Output of a DFT surrogate for materials that may not exist (not simulated directly)

Formula, Theory, Remark, Electron barrier from the first layer into the second [eV]
"interface of KNbO3 with K0.5Na0.5Ta0.25Nb0.75O3, (001) orientation, at the in-plane lattice constant of BaTiO3", an ML model of a dielectric-dependent hybrid + SOC, this method failed a lab check, 0.19
"interface of BiScO3 with BaGe0.75Ti0.25O3, (001) orientation, at the in-plane lattice constant of GdScO3", an ML model of a dielectric-dependent hybrid + SOC, this method failed a lab check, -1.23
"interface of β-In0.5Al1.5O3 with β-Ga1.5Al0.5O3, (010) orientation, at the in-plane lattice constant of β-AlIn0.5Ga0.5O3", an ML model of a dielectric-dependent hybrid + SOC, this method failed a lab check, -0.36
"interface of β-In0.25Al0.75GaO3 with β-Ga1.5Al0.5O3, (−201) orientation, at the in-plane lattice constant of β-In0.25Ga1.75O3", an ML model of a dielectric-dependent hybrid + SOC, this method failed a lab check, -0.23
"interface of NaTaO3 with CaTiO3, (001) orientation, at the in-plane lattice constant of NdGaO3", an ML model of a dielectric-dependent hybrid + SOC, this method failed a lab check, -0.21
β-Al0.25In0.25Ga1.5O3/β-Al1.5Ga0.5O3 on β-Al0.5In0.5GaO3(001), an ML model of a dielectric-dependent hybrid + SOC, this method failed a lab check, 1.13
"interface of KTaO3 with Pb0.5Ba0.5TiO3, (001) orientation, at the in-plane lattice constant of KTa0.75Nb0.25O3", an ML model of a dielectric-dependent hybrid + SOC, this method failed a lab check, -0.24
"interface of Sr0.5Pb0.5Ti0.25Ge0.75O3 with LaAlO3, (001) orientation, at the in-plane lattice constant of KTa0.5Nb0.5O3", an ML model of a dielectric-dependent hybrid + SOC, this method failed a lab check, 1.48